Output of a DFT surrogate for real and hypothetical materials (not simulated directly):

BaSrMn2O5 (space group Pbam), (121) surface by ML-r2SCAN+U → ionization energy 4.27 eV
CuAg on amorphous HfO2 by ML-r2SCAN (remark: a learned potential made the glass) → unrelaxed work of separation 0.70 J/m²
monoclinic RbNa3CoAg2Br8 (space group P21/c) by ML-HSE06 → predicted band gap 3.37 eV
rhombohedral Y3LaO6 (space group R-3) by ML-r2SCAN+rVV10 → formation energy -3.84 eV/atom
cubic Ar(100)/hexagonal Li3P(0001) by ML-r2SCAN+rVV10 with HSE06 band edges → valence offset (film less substrate) -7.25 eV
orthorhombic Ca3Zn4 (space group Cmcm) by ML-r2SCAN → predicted band gap 0.00 eV
monoclinic In2Ga5Sn5Pt6 (space group Cc) by ML-r2SCAN → predicted band gap 0.00 eV
orthorhombic SrPdAl(112) surface (space group Pbcm) by ML-r2SCAN → adsorption energy of H2O by r2SCAN -0.83 eV
Sr22.9Y12.8Si8.4O50.4N5.6 glass by ML-r2SCAN with HSE06's shift (remark: a learned potential made the glass; this method failed a lab check) → predicted Tauc gap 3.87 eV
Sb(01-12)/monolayer PtS2 contact by ML-r2SCAN+rVV10 → unrelaxed work of separation 0.39 J/m²
La17Si15.5Al4.4O63.1 glass by an ML model of a learned potential → density 4.46 g/cm³
CoZrSi glass (atomic ratio Co:Zr:Si = 74:10:16) by ML-r2SCAN (remark: a learned potential made the glass; the modulus is about 15% above a fully relaxed glass's) → Young's modulus 159 GPa
orthorhombic Ta2PtAl(101) surface (space group Immm) by ML-r2SCAN → surface energy 2.36 J/m2
WNi4/GaSb(001) stack by ML-r2SCAN → interface energy 0.64 J/m²
cubic CdGd2O4 (space group Fd-3m) by ML-r2SCAN → bulk modulus 128 GPa
Al0.125Ga0.875As0.8125P0.1875/AlAs0.3125P0.625Sb0.0625 heterostructure, pseudomorphic on GaP(001) by ML-HSE06+SOC (remark: this method failed a lab check) → hole barrier from the first layer into the second 0.52 eV
Bi(0001)/LaAlO3(11−20) interface by ML-r2SCAN+rVV10 with HSE06 band edges → electron barrier 1.85 eV
P63mc CdS(10-10) on Pc Ag2ZnSiS4(010) by ML-r2SCAN+rVV10 with HSE06 band edges → valence offset (film less substrate) -0.09 eV
tetragonal SrCoSiH(101) surface (space group P4/nmm) by ML-r2SCAN → work function 3.88 eV
Li14VIn9Ir7Pd8 (space group Amm2) by ML-r2SCAN → predicted band gap 0.00 eV
tetragonal MgZnSiAg2S5 (space group I-42m) by ML-r2SCAN+rVV10 → hole mass 1.39 m_e
Al3Ga in contact with a-HfSiO4, with 7 interfacial O atoms per nm² by ML-r2SCAN (remark: a learned potential made the glass; this method failed a lab check) → effective work function 3.93 eV
HfTiSn2Ge2 (space group P6222) by ML-r2SCAN, quasi-harmonic to first order → mean linear thermal expansion at 300 K by r2SCAN 12.4 10⁻⁶/K
PbSn3O8 (space group C2/c), (20-1) surface, from the bulk band edges by ML-r2SCAN → ionization energy 8.17 eV